Surrogate-model predictions

ML-estimated r²SCAN+rVV10 run on P213 PtAl(111) on Fm-3m Tl2PtCl6(111) (remark: this method failed a lab check: work of separation) finished: interfacial work of separation = 1.02 J/m²
ML-estimated r²SCAN+rVV10 run on FeSe2(010) on rhombohedral GeTe(11-20) finished: interfacial work of separation = 0.51 J/m²
ML-estimated r²SCAN+rVV10 run on NbTe2(10-1) on trigonal SiO2(10-10) (remark: this method failed a lab check: work of separation) finished: interfacial work of separation = 1.02 J/m²
ML-estimated r²SCAN+rVV10 run on YIr2(100) on ZrSiS(001) finished: interfacial work of separation = 1.88 J/m²
ML-estimated r²SCAN+rVV10 run on InTe(111) on ZrPtGe(001) finished: interfacial work of separation = 1.79 J/m²
ML-estimated r²SCAN+rVV10 run on Ta2N(0001) on Co2FeAl(111) finished: interfacial work of separation = 5.51 J/m²
ML-estimated r²SCAN+rVV10 run on PdCu3(111) on BaTe3(100) (remark: this method failed a lab check: work of separation) finished: interfacial work of separation = 1.62 J/m²
ML-estimated r²SCAN+rVV10 run on Cu3Au(111) on HoTl(110) finished: interfacial work of separation = 2.49 J/m²